| Crystal | Space group | System | Theory | Monoisotopic lattice thermal conductivity [W/(m K)] |
|---|---|---|---|---|
| V3(O2)F13 | C2 | at 300 K | ML-r2SCAN+U | 0.83 |